Surrogate-model predictions

ML-r2SCAN+rVV10 predicts that Pm-3m HoHg(100) on F-43m LuNiSb(110) (remark: this method failed a lab check: work of separation) has a work of separation of 2.37 J/m².